| formula | symmetry | case | functional | remark | (-1/0) acceptor level above the valence band [eV] |
|---|---|---|---|---|---|
| C9H10NO9Tb | P-1 | Tb vacancy | ML-DFT-HSE06 | further charges may be stable; 4f levels left out | 1.64 |
| Sr5Bi3OsCl3O12 | P-1 | O vacancy | ML-DFT-HSE06 | further charges may be stable | 1.49 |
| Ag2SiTe3 | P21/c | Te on Si's site | ML-DFT-HSE06 | further charges may be stable | 0.77 |
| Sr2OSeN2 | R-3m | N antisite on the O site | ML-r²SCAN with HSE06 band edges | further charges may be stable | 1.70 |
| GaBa2O3F | P4/nmm | Cr dopant on a Ga site | ML-r²SCAN with HSE06 band edges | further charges may be stable | 3.69 |
| SrNa2GeS4 | Pc | Ge antisite on the Na site | ML-DFT-HSE06 | further charges may be stable | 2.47 |
| ordered Ga0.25Al0.75N | P-43m | N antisite on the Ga site | ML-DD-RSH-CAM | further charges may be stable | 3.28 |
| SrS | Fm-3m | O dopant on a S site | ML-r²SCAN+rVV10 with HSE06 band edges | further charges may be stable | 3.98 |